Machine-learning estimates, not calculations

estimated HSE06 gives an interstitial Cr atom directly beside Y substituting for Hf in polar orthorhombic HfO2 (remark: shallow levels aren't counted) a +2/+1 thermodynamic level (from VBM) of 2.3 eV.